# ML estimates for real and hypothetical materials (not simulated directly)

Within an ML model of a dielectric-dependent hybrid+SOC, the β-In$_{0.5}$Ga$_{1.5}$O$_3$/β-AlIn$_{0.5}$Ga$_{0.5}$O$_3$ heterojunction grown on β-Ga$_2$O$_3$(010) (remark: this method failed a lab check) is found to have an electron barrier from the first layer into the second layer of 0.54 eV. YAl0.25In0.75O3/BaGeO3 on Sr0.5Pb0.5HfO3(001) was studied in an ML model of a dielectric-dependent hybrid+SOC (remark: this method failed a lab check), where its electron barrier from the first layer into the second layer equals -3.19 eV. the NaNbO$_3$/NaTaO$_3$ heterojunction grown on SrTiO$_3$(001) was studied in an ML model of a dielectric-dependent hybrid+SOC (remark: this method failed a lab check), where its electron barrier from the first layer into the second layer equals 0.75 eV. Within an ML model of a dielectric-dependent hybrid+SOC, the β-Al$_{1.25}$Ga$_{0.75}$O$_3$/β-Al$_{0.25}$In$_{0.25}$Ga$_{1.5}$O$_3$ heterojunction grown on β-Al$_{0.25}$In$_{0.25}$Ga$_{1.5}$O$_3$(010) (remark: this method failed a lab check) is found to have an electron barrier from the first layer into the second layer of -1.24 eV.